ML-r2SCAN with hybrid band edges predicts that a ML MoSe2 channel with an amorphous Si0.7Zr0.3O2 dielectric (remark: a learned potential made the glass; this method failed a lab check) has a conduction-band edge of the insulator above that of the semiconductor of 2.12 eV.